Zinc incorporated on the indium sublattice in monoclinic InSeCl (indium selenide chloride) (P21/c, No. 14) was studied in ML-r2SCAN+rVV10, against HSE06's band edges, where its energy separation between the deepest defect level and the nearest band edge equals 1.02 eV.
Within ML-r2SCAN, against HSE06's band edges, thallium incorporated on the beryllium sublattice in tetragonal HgBeSe2 (I-42d, No. 122) is found to have an energy separation between the deepest defect level and the nearest band edge of 0.400 eV.
Within ML-r2SCAN, against HSE06's band edges, lithium incorporated on the zinc sublattice in hexagonal ZnO (zinc oxide) (P63mc, No. 186) is found to have an energy separation between the deepest defect level and the nearest band edge of 0.433 eV.
Scandium incorporated on the germanium sublattice in tetragonal GeO2 (germanium dioxide) (P42/mnm, No. 136) was studied in ML-r2SCAN, against HSE06's band edges, where its energy separation between the deepest defect level and the nearest band edge equals 0.67 eV.
Within ML-r2SCAN, against HSE06's band edges, a vacancy on the oxygen sublattice in tetragonal La2TeO6 (lanthanum orthotellurate) (P4/mmm, No. 123) is found to have an energy separation between the deepest defect level and the nearest band edge of 2.05 eV.
Within ML-r2SCAN, against HSE06's band edges, germanium incorporated on the rhodium sublattice in rhombohedral Sc3RhO6 (R-3, No. 148) is found to have an energy separation between the deepest defect level and the nearest band edge of 1.07 eV.
A gallium interstitial in orthorhombic Y2TiO5 (Pnma, No. 62) was studied in ML-r2SCAN, against HSE06's band edges, where its energy separation between the deepest defect level and the nearest band edge equals 1.63 eV.
Within ML-r2SCAN, against HSE06's band edges, a hydrogen interstitial in orthorhombic ordered Cd0.5Zn0.5Te (Pna21, No. 33) is found to have an energy separation between the deepest defect level and the nearest band edge of 0.86 eV.
Interstitial Zn in BaSn3O4 (P-62c) was studied in ML-r2SCAN, against HSE06's band edges, where its energy separation between the deepest defect level and the nearest band edge equals 1.04 eV.
An iron interstitial in cubic Bi12SnO20 (I23, No. 197) was studied in ML-r2SCAN, against HSE06's band edges, where its energy separation between the deepest defect level and the nearest band edge equals 1.48 eV.
Within ML-r2SCAN, against HSE06's band edges, germanium incorporated on the arsenic sublattice in orthorhombic TaAsO4 (Pna21, No. 33) is found to have an energy separation between the deepest defect level and the nearest band edge of 1.79 eV.
Interstitial Cu in CaO (Fm-3m) was studied in ML-r2SCAN, against HSE06's band edges, where its energy separation between the deepest defect level and the nearest band edge equals 1.30 eV.
Within ML-r2SCAN, against HSE06's band edges, interstitial H in MgSiAsP (I212121) is found to have an energy separation between the deepest defect level and the nearest band edge of 0.58 eV.
Within ML-r2SCAN+rVV10, against HSE06's band edges, interstitial H in InAlSb2 (I-42d) is found to have an energy separation between the deepest defect level and the nearest band edge of 0.484 eV.
Platinum incorporated on the indium sublattice in tetragonal ordered In0.5Ga0.5P (P-4m2, No. 115) was studied in ML-r2SCAN, against HSE06's band edges, where its energy separation between the deepest defect level and the nearest band edge equals 0.75 eV.
Within ML-r2SCAN, against HSE06's band edges, rhodium incorporated on the nickel sublattice in orthorhombic SrNi2O3 (Pmn21, No. 31) is found to have an energy separation between the deepest defect level and the nearest band edge of 1.15 eV.
Arsenic incorporated on the selenium sublattice in tetragonal ordered BeSe0.75S0.25 (I-42m, No. 121) was studied in ML-r2SCAN, against HSE06's band edges, where its energy separation between the deepest defect level and the nearest band edge equals 1.33 eV.
Within ML-r2SCAN, against HSE06's band edges, molybdenum incorporated on the copper sublattice in triclinic Ag2CuPO4 (P1, No. 1) is found to have an energy separation between the deepest defect level and the nearest band edge of 0.69 eV.
Within ML-r2SCAN, against HSE06's band edges, zirconium incorporated on the tantalum sublattice in rhombohedral LiTaO3 (lithium tantalate) (R3c, No. 161) is found to have an energy separation between the deepest defect level and the nearest band edge of 0.97 eV.
Within ML-r2SCAN+rVV10, against HSE06's band edges, a zinc interstitial in tetragonal PbClF (lead chlorofluoride) (P4/nmm, No. 129) is found to have an energy separation between the deepest defect level and the nearest band edge of 1.32 eV.
Within ML-r2SCAN, against HSE06's band edges, gallium incorporated on the germanium sublattice in tetragonal CsRa2Y2Ge2O8(AsO4) (I41/acd, No. 142) is found to have an energy separation between the deepest defect level and the nearest band edge of 1.56 eV.
Palladium incorporated on the scandium sublattice in monoclinic YSc3O6 (P21/m, No. 11) was studied in ML-r2SCAN, against HSE06's band edges, where its energy separation between the deepest defect level and the nearest band edge equals 1.96 eV.
Within ML-r2SCAN, against HSE06's band edges, Na on In's site in InAlP2 (P-4m2) is found to have an energy separation between the deepest defect level and the nearest band edge of 0.86 eV.
Within ML-r2SCAN, against HSE06's band edges, scandium incorporated on the zirconium sublattice in orthorhombic SrZrSi3O10 (C222, No. 21) is found to have an energy separation between the deepest defect level and the nearest band edge of 1.65 eV.
Within ML-r2SCAN, against HSE06's band edges, interstitial Ti in LuCl3 (Pnma) is found to have an energy separation between the deepest defect level and the nearest band edge of 2.68 eV.
Within ML-r2SCAN+rVV10, against HSE06's band edges, interstitial Co in GeSb2Br2 (P-3m1) is found to have an energy separation between the deepest defect level and the nearest band edge of 0.277 eV.
Within ML-r2SCAN, against HSE06's band edges, gallium incorporated on the silicon sublattice in tetragonal SiS2 (silicon disulfide) (I-42d, No. 122) is found to have an energy separation between the deepest defect level and the nearest band edge of 0.85 eV.
A sodium interstitial in hexagonal AlN (aluminum nitride) (P63mc, No. 186) was studied in ML-r2SCAN, against HSE06's band edges, where its energy separation between the deepest defect level and the nearest band edge equals 0.61 eV.
A chromium interstitial in monoclinic AlP2 (P21/c, No. 14) was studied in ML-r2SCAN, against HSE06's band edges, where its energy separation between the deepest defect level and the nearest band edge equals 0.58 eV.
A hydrogen interstitial in monoclinic ScGa3O6 (Cm, No. 8) was studied in ML-r2SCAN, against HSE06's band edges, where its energy separation between the deepest defect level and the nearest band edge equals 0.426 eV.
Within ML-r2SCAN+rVV10, against HSE06's band edges, arsenic incorporated on the tellurium sublattice in rhombohedral Ga7Te10 (R32, No. 155) is found to have an energy separation between the deepest defect level and the nearest band edge of 0.458 eV.
A hydrogen interstitial in tetragonal ordered Mg0.5Cd0.5GeAs2 (I-4, No. 82) was studied in ML-r2SCAN+rVV10, against HSE06's band edges, where its energy separation between the deepest defect level and the nearest band edge equals 0.244 eV.